formula  symmetry  case  theory  remark  result
amorphous Ge46Sb4Se34Te16  -  -  ML-r2SCAN+rVV10  a learned potential made the glass  mean bond length 2.567 Å
Ag6Cu3FeO12V2  Cc  -  ML-r2SCAN+U  -  bulk over shear modulus 4.53
BiPO4  P21/c  interstitial P  ML-HSE06 hybrid DFT  further charges may be stable  transition level below conduction band (+1/0) 1.72 eV
Nb3Ta6Zn  P21/m  -  ML-r2SCAN meta-GGA  -  elastic constant (C13) 146 GPa
BaInNiO4  Pmmn  for T = 300 K  ML-r2SCAN+U  -  lattice thermal conductivity (c) 3.8 W/(m K)
Cu2F8Ni  P2/c  -  ML-r2SCAN+U  -  zero point energy 56.3 meV/atom
Bi2CaTe4  R-3m  -  ML-r2SCAN+SOC  -  conduction spin splitting 0.0 meV
MgBaS2  Pna21  -  ML-r2SCAN+SOC  -  r2SCAN gap with the coupling 3.10 eV